Task: estimate the ML-r2SCAN result for a (11-20)-oriented ordered Ba0.5Ca0.5Ga2 surface [P6/mmm].
Answer: surface formation energy 0.9 J m⁻²

Q: What does ML-r²SCAN+rVV10 give for CsTlCdCl6 [P312]?
A: The formation energy is -1.4 eV per atom.

Q: What does ML-r2SCAN give for NaY(SO3)2 [Pna2_1]?
A: The modulus of elasticity in shear is 24 GPa.

Task: estimate the ML-r2SCAN result for Li4FeH6 [R-3c].
Answer: predicted band gap 2.1 eV

Task: estimate the ML-r2SCAN result for amorphous Sc74Si26 oxide (remark: a learned potential made the glass).
Answer: energy of formation (E_form) -3.4 eV per atom

Task: estimate the ML-r2SCAN result for Mn2AsRh14PbW2 [P-3m1].
Answer: predicted band gap 0.0 eV

Task: estimate the ML-RPBE result for the (301) surface of ZrSn2 [I4/mcm].
Answer: DFT-RPBE adsorption energy E_ads of H -0.2 eV

Q: What does ML-r²SCAN+rVV10 give for the α-W(110)/tetragonal TiAlN2(110) [rock salt (100)] interface, fit 4 (remark: this method failed a lab check)?
A: The work of separation is 3.0 J m⁻².

Task: estimate the ML-r2SCAN result for a (0001)-oriented Zr4InSnN2 surface [P-6m2].
Answer: surface formation energy 1.7 J m⁻²

Task: estimate the ML model of the study of a defect (r²SCAN+rVV10, against HSE06's band edges) result for O on Te's site in As2Te2Se [R-3m] (remark: further charges may be stable).
Answer: defect formation energy E_f (E_F at midgap, most favorable chemical potentials) 1.1 eV

Q: What does ML-r²SCAN+U and HSE06 give for LaCrIO6 [P-31c]?
A: The static dielectric constant is 15.

Q: What does ML-r²SCAN+rVV10 with HSE06 band edges give for monolayer MoS2 on Cu(111) (remark: this method failed a lab check)?
A: The electron Schottky barrier is 0.5 eV.

Q: What does ML-r2SCAN give for Mg4Ga8Ag9Au3 [Cmmm]?
A: The modulus of elasticity in shear is 24 GPa.

Task: estimate the ML-r2SCAN result for SnCu(SO4)2 [P-1] (remark: without LO-TO splitting).
Answer: highest optical phonon frequency at Γ 1216 cm⁻¹

Task: estimate the ML-r2SCAN result for crystalline CuNb on amorphous ZrO2 with 4.5 O/nm² between them (remark: a learned potential made the glass; this method failed a lab check).
Answer: effective workfunction Φ_eff 4.0 eV

Q: What does ML-r²SCAN+rVV10 give for (ZrO2)0.515(Bi2O3)0.202(HfO2)0.258(Al2O3)0.025 glass (remark: a learned potential made the glass)?
A: The mass density ρ_m is 7.4 g/cm³.

Q: What does ML-r2SCAN give for Hf4N3S [P6_3/mmc]?
A: The modulus of elasticity in shear is 138 GPa.

Task: estimate the ML-r2SCAN result for Co47Fe28Hf12B13 glass (at.%) (remark: a learned potential made the glass).
Answer: mass density ρ_m 9.5 g/cm³

Q: What does ML-r²SCAN+rVV10 give for RuAl(110) on RuB2(110) (ruthenium diboride structure) (remark: this method failed a lab check)?
A: The work of separation is 4.3 J m⁻².

Task: estimate the ML-r2SCAN result for Mn2SnSiP4 [I-4].
Answer: static dielectric constant 14

Task: estimate the ML-r²SCAN+rVV10 result for a (110)-oriented zinc-blende beryllia surface.
Answer: ionization potential (IP) 7.5 eV

Q: What does ML-r²SCAN+U give for K3AgSn2O6 [P21]?
A: The electron band mass is 0.5 m₀.

Task: estimate the ML-r²SCAN+rVV10 result for La3AgGeSe7 [P6_3].
Answer: valence-band hole effective mass 1.1 m₀

Q: What does ML-r2SCAN give for the a-ZrO2/crystalline W3Mo interface (remark: a learned potential made the glass; this method failed a lab check)?
A: The effective workfunction Φ_eff is 4.0 eV.